# Machine-learning estimates for materials that may not exist

La2Ti3O9 in Cm, (010) surface, from the bulk band edges / ML-r²SCAN / ionization potential (IP): 6.14 eV
C12H18N8O2 in P-1, (001) surface, from the bulk band edges / ML-r2SCAN+rVV10 / ionization potential (IP): 5.73 eV
K3(NO3)2(N3) in Cmc2_1, (010) slab, from the bulk band edges / ML-HSE / ionization potential (IP): 5.97 eV
TlNbO2Br2 in Amm2, (001) surface, from the bulk band edges / ML-r²SCAN / ionization potential (IP): 6.47 eV
K2Na2CdP2 in R-3m, (10-11) surface, from the bulk band edges / ML-HSE / ionization potential (IP): 2.78 eV
Sr3HfSc2S8 in C2/c, (10-1) slab, from the bulk band edges / ML-r2SCAN+rVV10 / ionization potential (IP): 5.28 eV
Cr2SnO4 in Cmce, (111) slab, from the bulk band edges / ML-r²SCAN / ionization potential (IP): 4.72 eV
Ba2BeCl6 in I4/mmm, (102) surface, from the bulk band edges / ML-HSE / ionization potential (IP): 8.04 eV
MgAc2O4 in I4_1/a, (110) slab, from the bulk band edges / ML-HSE / ionization potential (IP): 5.06 eV
NaLiAgAs in C2/m, (112) slab, from the bulk band edges / ML-r²SCAN / ionization potential (IP): 3.76 eV
Sr4Mg(CN2)4F2 in P2_1/c, (100) slab, from the bulk band edges / ML-r²SCAN / ionization potential (IP): 5.81 eV
SnS (tin monosulfide) in Cmcm, (010) slab, from the bulk band edges / ML-r2SCAN+rVV10 / ionization potential (IP): 4.45 eV
luzonite-type In0.25Ga0.75As, (210) slab, from the bulk band edges / ML-HSE / ionization potential (IP): 5.03 eV
NaSbTe2 in P6_3/m, (10-10) slab, from the bulk band edges / ML-r2SCAN+rVV10 / ionization potential (IP): 4.57 eV
Ni3WO6 in R-3, (10-14) surface, from the bulk band edges / ML-r2SCAN+U / ionization potential (IP): 6.89 eV
CaZrS3 (calcium zirconium sulfide) in Pnma, (210) slab, from the bulk band edges / ML-HSE / ionization potential (IP): 6.29 eV
PtGeAs in Pbca, (100) slab, from the bulk band edges / ML-r2SCAN+rVV10 / ionization potential (IP): 5.12 eV
Bi2CuSbSe5 in Pnma, (101) slab, from the bulk band edges / ML-r2SCAN+rVV10 / ionization potential (IP): 5.04 eV
LaBiOTe2 in P4/nmm, (001) slab, from the bulk band edges / ML-HSE / ionization potential (IP): 5.35 eV
FeInMoO6 in P21, (101) surface, from the bulk band edges / ML-HSE / ionization potential (IP): 8.48 eV
FrSr2IO6 in R3, (0001) surface, from the bulk band edges / ML-HSE / ionization potential (IP): 4.64 eV
FeO2 (iron dioxide) in Pa-3, (110) slab, from the bulk band edges / ML-r²SCAN / ionization potential (IP): 6.83 eV
C6H8ClCuN2 in C2/c, (100) slab, from the bulk band edges / ML-HSE / ionization potential (IP): 4.84 eV
BaSiO3 (barium metasilicate) in P6_3/mmc, (0001) slab, from the bulk band edges / ML-r²SCAN / ionization potential (IP): 4.56 eV
CaV2O6 in P21/c, (001) surface, from the bulk band edges / ML-r²SCAN / ionization potential (IP): 7.77 eV
CsNa2BO3 in Pmmn, (011) slab, from the bulk band edges / ML-r²SCAN / ionization potential (IP): 2.79 eV
Ba3B19O7 in C2, (110) slab, from the bulk band edges / ML-HSE / ionization potential (IP): 4.33 eV
Na6Li2CaCd3S8 in Ibam, (101) slab, from the bulk band edges / ML-r2SCAN+rVV10 / ionization potential (IP): 4.94 eV
GeHfS4 in I-4, (001) surface, from the bulk band edges / ML-HSE / ionization potential (IP): 7.18 eV
V3O7 (trivanadium heptoxide) in C2/c, (001) slab, from the bulk band edges / ML-r2SCAN+U / ionization potential (IP): 6.53 eV
RbFeCl4 (rubidium tetrachloroferrate(III)) in Pnma, (100) slab, from the bulk band edges / ML-r2SCAN+U+rVV10 / ionization potential (IP): 7.38 eV
CoNbO4 in C2/m, (010) slab, from the bulk band edges / ML-r2SCAN+U / ionization potential (IP): 6.78 eV